Values estimated by a neural network for real and hypothetical materials (not first-principles results):

ML-DFT (r2SCAN) gives Zn₂AuN (R3, No. 146) a ΔHf of -0.04 eV/atom.

ML-hybrid DFT (HSE06) gives B₃C₁₀N₃ (Cm, No. 8) a high-frequency dielectric constant of 7.12.